Output of a DFT surrogate for possibly hypothetical materials (not calculations).

RhPO4 in Pnma by ML-r²SCAN+U and HSE06 -> static permittivity 7
ZrCr<sub>2</sub>/Si (111), with segregated In by ML-r²SCAN with HSE06 band edges (remark: this method failed a lab check) -> electron barrier 0.4 eV
ErSc2Tl3Ag6 in P4/nmm by ML-r²SCAN -> bulk modulus 79 GPa
cubic Si<sub>3</sub>As<sub>4</sub> in P-43m by ML-r²SCAN -> bulk modulus 66 GPa
tetragonal MoAc<sub>2</sub>O<sub>6</sub> in I4<sub>1</sub>/acd, (116) face, from the bulk band edges by ML-r²SCAN -> ionization energy 6.0 eV
orthorhombic NiTi<sub>2</sub>O<sub>10</sub>As<sub>2</sub> in Fdd2 by ML-r²SCAN -> mean electron mass 7 m_e
monolayer MoSi2N4 on CoSi2(111) by ML-r²SCAN+rVV10 with HSE06 band edges (remark: this method failed a lab check) -> electron barrier 1.3 eV
tetragonal Ni<sub>2</sub>SrGeP in I4mm by ML-r²SCAN -> plasma frequency 4.6 eV